A fitted model's guesses for possibly hypothetical materials.

TiCu2TeS2 (space group No. 8) | ML-r²SCAN | vm 2.55 km/s
MgCuAs (space group No. 160) | ML-r²SCAN | vm 2.92 km/s
PtLaSbO (space group No. 129) | ML-r²SCAN | vm 2.05 km/s
Ga4IrMn3 (space group No. 47) | ML-r²SCAN | vm 2.77 km/s
TiRhTa2 (space group No. 47) | ML-r²SCAN | vm 2.74 km/s
Nb5Pt4As4 (space group I4/m) | ML-r²SCAN | vm 2.54 km/s
Sc4In5Al2 (space group P2/m) | ML-r²SCAN | vm 3.18 km/s
GaRu2Sc (space group No. 225) | ML-r²SCAN | vm 3.16 km/s
Mo5Li3N24 (space group No. 59) | ML-r²SCAN | vm 3.13 km/s
PtSc3Ca2 (space group No. 166) | ML-r²SCAN | vm 2.70 km/s
AuIn8Te4S3 (space group No. 166) | ML-r²SCAN | vm 1.95 km/s
Zn5Ge3O (space group No. 193) | ML-r²SCAN | vm 2.12 km/s
Ga4AlY3O12 (space group No. 155) | ML-r2SCAN+U | vm 3.93 km/s
Al5NiMnIr (space group No. 107) | ML-r²SCAN | vm 3.87 km/s
Fe2Cu4ZnAl (space group P-3m1) | ML-r²SCAN | vm 3.03 km/s
BiNbTi8As (space group No. 38) | ML-r²SCAN | vm 3.01 km/s
Rh8Bi21Mg16Li3Ba24 (space group No. 12) | ML-r²SCAN | vm 1.94 km/s
PdBiB2O6 (space group No. 2) | ML-r2SCAN+U | vm 3.04 km/s
CuPt2Nb (space group No. 59) | ML-r²SCAN | vm 2.67 km/s
GaZnAg2Y4 (space group No. 166) | ML-r²SCAN | vm 2.51 km/s
AgRbGeF6 (space group No. 149) | ML-r2SCAN+rVV10 | vm 1.62 km/s
RaLiH3 (space group Pm-3m) | ML-r²SCAN | vm 2.81 km/s
AuTi3N (space group No. 221) | ML-r²SCAN | vm 3.97 km/s
In4Se3 (tetraindium triselenide) (space group No. 58) | ML-r2SCAN+rVV10 | vm 1.93 km/s